Output of a DFT surrogate.

We ran ML-r²SCAN on amorphous 61.5GeO<sub>2</sub>–34.4SrO–4.2In<sub>2</sub>O<sub>3</sub> (mol%) (remark: a learned potential made the glass) and found that its static dielectric constant is 10.
We ran ML-r2SCAN+rVV10 on the Cu(100)/ML SnS<sub>2</sub> junction and found that its unrelaxed work of separation is 3.9 J/m².
We ran ML-r2SCAN+rVV10 on amorphous Zr<sub>0.53</sub>Si<sub>0.47</sub>O<sub>1.581</sub>N<sub>0.279</sub> (remark: a learned potential made the glass) and found that its Young's modulus is 112 GPa.
When SnBi<sub>2</sub>Se<sub>5</sub> [P1, triclinic] is calculated with ML-r2SCAN+rVV10, the shear modulus is 11 GPa.
We ran ML-r2SCAN+rVV10 on the Pb(100)/ML SnSe<sub>2</sub> junction and found that its unrelaxed work of separation is 0.6 J/m².
We ran ML-HSE06 on BaMgSiSe<sub>4</sub> [Fdd2, orthorhombic] and found that its predicted band gap is 3.5 eV.
When Sc<sub>3</sub>ZnN [Cmcm, orthorhombic] is calculated with ML-r²SCAN, the predicted band gap is 0.0 eV.
When a largely disordered Co<sub>3</sub>Mg gate on amorphous ZrO<sub>2</sub> is calculated with ML-r²SCAN (remark: a learned potential made the glass; this method failed a lab check), the effective work function is 3.8 eV.